Machine-learning estimates, not calculations

{"formula": "Fm-3m Pt(110) on R-3 CaPtF6(01-12)", "xc": "ML-r²SCAN+rVV10", "remark": "this method failed a lab check: work of separation", "work of separation [J/m²]": 0.8}
{"formula": "NbN(101̄0) [P6̄m2]/SrZnO₂(001) [Pnma] stack", "xc": "ML-r²SCAN+rVV10", "remark": "this method failed a lab check: work of separation", "work of separation [J/m²]": 1.5}
{"formula": "LaNbO₄(010) [C2/c]/CdP₂(100) [Pna2₁] stack", "xc": "ML-r²SCAN+rVV10", "work of separation [J/m²]": 0.4}
{"formula": "Nb(100) [Im3̄m]/CdP₂(100) [Pna2₁] stack", "xc": "ML-r²SCAN+rVV10", "remark": "this method failed a lab check: work of separation", "work of separation [J/m²]": 3.1}